Formula	Space group	Theory	Highest longitudinal piezoelectric constant e [C m⁻²]
CaZn(AsO4)(OH)	P212121	ML-r²SCAN	0.07
Zr4Be3NiBi4	P1	ML-r²SCAN	0.54
Pb3Zn3(TeO6)(PO4)2	P321	ML-r²SCAN	0.58
CuScCl4	I-4	ML-r2SCAN+rVV10 and r2SCAN	0.09
orthorhombic BaLaSc₃O₇	Cmm2, No. 35	ML-r²SCAN	1.07
rhombohedral AlMg₂FeO₆	R3, No. 146	ML-r²SCAN	0.70
tetragonal SiGe₂Pb₃Se₁₂	P4̄m2, No. 115	ML-r2SCAN+rVV10 and r2SCAN	0.63
Na2CdSi2S6	Cc	ML-r2SCAN and PBEsol+U	0.37